Estimated by a model fitted to DFT

P63/mmc Sr(10-10) on F-43m SiC(110) | ML-predicted r²SCAN+rVV10 (remark: this method failed a lab check: work of separation) | work of separation: 2.04 J/m²
I4/m Nb5Te4(110) on P63/mmc BaAgP(10-12) | ML-predicted r²SCAN+rVV10 (remark: this method failed a lab check: work of separation) | work of separation: 0.75 J/m²
Pm-3m ScF3(110) on Ibam Ba2ZnAs2(010) | ML-predicted r²SCAN+rVV10 | work of separation: 0.49 J/m²
B2 TiRe(100)/orthorhombic Zr3AlN(001) | ML-predicted r²SCAN+rVV10 | work of separation: 5.36 J/m²